Co2Rh5Pt [Amm2]; ML-r²SCAN; imaginary part of the dielectric constant due to interband transitions at 1.25 eV: 59.1
SrCa3I2N2 [Pc], at 300 K; ML-r²SCAN+rVV10; median MFP of heat-carrying phonons: 18.2 nm
Mg2Pd3Pt2 [C2/m]; ML-r²SCAN; universal anisotropy: 1.24
BaAgP [P63/mmc], Sr on Ag's site; ML-r²SCAN with HSE06 band edges (remark: further charges may be stable); (0/1+) charge transition level below the CBM: 0.03 eV
SrMg2Bi4 [I4/mmm]; ML-r²SCAN; optical absorption per unit volume of a small spherical particle in water between 700 and 1350 nm: 4.76 μm²/μm³
InGeS3 [C2/m]; ML-HSE06; index of refraction: 2.60
Sc7InSi6Pt5 [Pm]; ML-r²SCAN; hyperbolic bandwidth: 0.000 eV
Ra3InRuTeO9 [P6_3mc]; ML-r²SCAN; zero-point vibrational energy (ZPVE): 52.9 meV atom⁻¹
CoIrTaO6 [P-31c]; ML-r²SCAN+U; maximum plasma energy ħω_p: 1.02 eV
InGa5Sb4 [P4/mmm]; ML-r²SCAN; imaginary part of the dielectric constant due to interband transitions at 2 eV: 25.2
BaZrTe2P4O16 [R32]; ML-HSE06; below-bandgap Fresnel reflectance: 0.079
Hf6N5 [C2/m], (112) facet; ML-r²SCAN; average surface stress (fxx + fyy)/2 (positive in tension): 4.00 N/m
TiCr(AsO4)2 [C2/m]; ML-r²SCAN+U and HSE06; below-bandgap Fresnel reflectance: 0.116
MgCoMo3O8 [P63mc]; ML-r²SCAN; energy of cohesion: 5.63 eV/atom
a-Al21.5P13.8O60.8N3.9; ML-r²SCAN+rVV10 (remark: a learned potential made the glass); average cation CN: 4.27
Cu2MgIrO4 [P-3m1]; ML-r²SCAN+U shifted to the HSE06 gap; maximum theoretical PV efficiency for a 0.5-micrometer-thick absorber (direct absorption only): 24.5 %
Al8FeCo13 [Fm-3m]; ML-r²SCAN; magnetic polarization J: 0.641 T
Ca4Ga3Fe3O13 [P2_12_12_1]; ML-r²SCAN+U; Debye characteristic temperature: 535 K
Ni3Pd2Se8 [C2/m]; ML-r²SCAN; ωp,min: 2.34 eV
Ho2Mg19Al11Sn [Cmcm]; ML-optB86b-vdW; ρ_calc: 2.91 g/cm³
Sr4HgAs2S2 [I4/mmm]; ML-r²SCAN+rVV10 and r²SCAN; wavenumber ν̃ of the most intense IR line: 191 cm-1
RbBaTaSe4 [Pnma], (101) facet; ML-r²SCAN+rVV10; estimated Eg(surface): 1.96 eV
MgAs3Pd9 [Cc]; ML-r²SCAN; mean phonon frequency: 139 cm-1
Mo4Cu3 [P6/mmm]; ML-r²SCAN; elastic stiffness constant C13: 142 GPa